Output of a DFT surrogate for real and hypothetical materials (not calculations).

ML-DFT (r2SCAN) run on monoclinic Sn9Rh2 [P2_1/c], neutral Rh-site vacancy, Rh-rich regime finished: E_f = 2.39 eV
ML-DFT (r2SCAN) run on orthorhombic TiGaAsO6 [Pna2_1], neutral O-site vacancy, O-rich regime finished: E_f = 3.45 eV
ML-DFT (r2SCAN) run on cubic GaAuSn2 [Fm-3m], neutral Sn-site vacancy, Sn-rich regime finished: E_f = 0.12 eV
ML-DFT (r2SCAN) run on hexagonal Zr4AlC3 [P6_3/mmc], neutral C-site vacancy, C-rich regime finished: E_f = 2.16 eV
ML-DFT (r2SCAN) run on monoclinic AlY2N3 [C2/c], neutral N-site vacancy, N-rich regime finished: E_f = 4.07 eV
ML-r2SCAN+rVV10 run on LaSb2 [Cmce], neutral Sb vacancy, Sb-rich finished: E_f = 1.09 eV
ML-DFT (r2SCAN) run on hexagonal Ni2SiO4 [P-6], neutral Si-site vacancy, Si-rich regime finished: E_f = 12.03 eV
ML-r2SCAN+rVV10 run on rhombohedral BiHo3Li4Te8 [R-3m], neutral Ho-site vacancy, Ho-rich regime finished: E_f = 6.60 eV
ML-DFT (r2SCAN) run on cubic Sn6Rh7Zr4 [Im-3m], neutral Rh-site vacancy, Rh-rich regime finished: E_f = 1.73 eV
ML-DFT (r2SCAN) run on hexagonal InRuMg [P-62m], neutral Ru-site vacancy, Ru-rich regime finished: E_f = 0.16 eV
ML-DFT (r2SCAN) run on Na3BN2 [P21/c], neutral N vacancy, N-rich finished: E_f = 3.60 eV
ML-DFT (r2SCAN) run on orthorhombic RuCu8Ga6ZnCa4 [Pmm2], neutral Ga-site vacancy, Ga-rich regime finished: E_f = 1.49 eV
ML-r2SCAN+rVV10 run on tetragonal Sn5PSe4 [I4/mmm], neutral Sn-site vacancy, Sn-rich regime finished: E_f = 0.22 eV
ML-r2SCAN+rVV10 run on monoclinic Zn2H12Pd2RhAu4 [C2], neutral Au-site vacancy, Au-rich regime finished: E_f = 0.24 eV
ML-DFT (r2SCAN) run on tetragonal Sc2BaGe2 [I4/mmm], neutral Ba-site vacancy, Ba-rich regime finished: E_f = 3.23 eV
ML-DFT (r2SCAN) run on SrLaMnVPd16 [P3m1], neutral Sr vacancy, Sr-rich finished: E_f = 3.84 eV
ML-DFT (r2SCAN) run on orthorhombic Nb17SbN30 [Amm2], neutral N-site vacancy, N-rich regime finished: E_f = 0.04 eV
ML-DFT (r2SCAN) run on monoclinic W3FeInO12 [C2/c], neutral W-site vacancy, W-rich regime finished: E_f = 12.61 eV
ML-DFT (r2SCAN) run on orthorhombic AlBiPb2S5 [Cmc2_1], neutral S-site vacancy, S-rich regime finished: E_f = 2.09 eV
ML-DFT (r2SCAN) run on monoclinic SnP2O7 [P2_1], neutral O-site vacancy, O-rich regime finished: E_f = 4.21 eV
ML-DFT (r2SCAN) run on orthorhombic CoTiP [Pnma], neutral Ti-site vacancy, Ti-rich regime finished: E_f = 3.42 eV
ML-DFT (r2SCAN) run on hexagonal OsZnSe2 [P6_3/mmc], neutral Zn-site vacancy, Zn-rich regime finished: E_f = 0.24 eV
ML-r2SCAN+rVV10 run on AlSe [P63/mmc], neutral Al vacancy, Al-rich finished: E_f = 2.56 eV
ML-DFT (r2SCAN) run on YSc2N [P63/mmc], neutral Y vacancy, Y-rich finished: E_f = 2.30 eV